Machine-learning estimates, not calculations

2H-MoS2 [P63/mmc], 1NN complex of Al occupying one Mo site with Re on the Mo sublattice
functional: ML-predicted HSE06
Fermi-level-dependent binding energy at the conduction band's bottom: 0.73 eV

θ-Al2O3, 1NN complex of an extra Fe atom between lattice sites with one C atom in place of a host O atom
functional: estimated HSE06
energy released by the reaction C_O(+4) + Fe_i(+2) → C_O–Fe_i(+6): -2.46 eV

orthorhombic YF3, mobile interstitial W [+6]
functional: estimated r2SCAN
migration energy: 2.66 eV

2H-WS2 [P63/mmc], extra Na atom between lattice sites with Y occupying one W site as its nearest neighbour
functional: surrogate HSE06
remark: shallow levels aren't counted
transition level above valence band (0/-1): 0.34 eV